Predictions of a model fitted to DFT for materials that may not exist (not calculations).

## amorphous Ge16P9Se75
ML-r2SCAN+rVV10 results
remark: a learned potential made the glass
mean bond length ⟨d⟩: 2.352 Å

## CaRhAl5 in P4/mmm
ML-r²SCAN results
ħω of the lowest plasmon: 15.3 eV